Estimates only: a machine-learned model predicted what each named method would give, and no value below is a calculation or measurement. Some random noise has been added.

With exchange and correlation described by ML-estimated HSE06, the overall cluster binding energy (all species neutral, positive when more stable than the fully separated parts) for a vacancy whose nearest neighbours include two Te and two Ga in germanium is about 5.8 eV.
The entry for Ru(0001) on BiOCl(001) (matlockite structure) with Mg at a coverage of 0.50 ML where the two meet (remark: not checked against measurements) records the ML-estimated r2SCAN interfacial work of separation (both surfaces relaxed, impurity retained by the one that binds it more strongly) as 0.6 J/m2.
Property: binding energy (separated minus paired, all defects neutral); system: the nearest-neighbour pair of the S_Se substitutional defect and Sr at a site normally held by Zn in ZnSe (F-43m); ML-estimated HSE06 value: 0.7 eV.
The neutral binding energy (referenced to the two isolated neutral defects, positive if pairing is favoured) obtained with ML-estimated HSE06 for a single Bi atom replacing P and the S_P substitutional defect in adjacent positions in the zinc-blende InP lattice is about 0.3 eV.
ML-estimated r2SCAN | the interface between K(110) and Si-ended X1 oxyorthosilicate-type La2SiO5(010) containing Cl at an areal density of 11.3 nm^-2 (remark: not checked against measurements) | relaxed separation work | about 0.4 J/m²
System: the O monovacancy paired with substitutional Zr on the La site at nearest-neighbour distance in La2O3 (remark: all defects neutral); functional: ML-estimated HSE06; binding energy: 0.4 eV.
ML-estimated HSE06 puts the pair binding energy (neutral charge states, negative if unbound) for tetragonal SrTiO3 with one Ni atom in an interstitial position sitting right next to a single Ag interstitial at 0.47 eV.
Q: What is the ML-estimated r2SCAN interface segregation energy (referenced to the dopant inside the semiconductor, negative if the best interface site attracts it) for an extra O atom between lattice sites at the boundary between Ge(001) and a film of Au2Ga (relaxed from COD 1510410) (remark: an idealized interface)? A: -0.29 eV.
ML-estimated HSE06 predicts the pair binding energy (neutral charge states, negative if unbound) for Sn occupying one W site in the first coordination shell of substitutional F on the S site in bulk 2H-WS2 to be 1.49 eV.
Our ML-estimated r2SCAN estimate of the interface segregation energy (referenced to the dopant inside the semiconductor, negative if the best interface site attracts it) for the As-on-Si substitution at the plane of contact between amorphous Sc0.6La0.4O1.5 and Si(001) (remark: an idealized interface; a learned potential made the glass) is about -0.5 eV.
Modelling one Sc atom in an interstitial position added to the BeV complex in silicon (remark: all defects neutral) with ML-estimated HSE06, one finds that the stepwise interstitial binding energy is 4.0 eV.
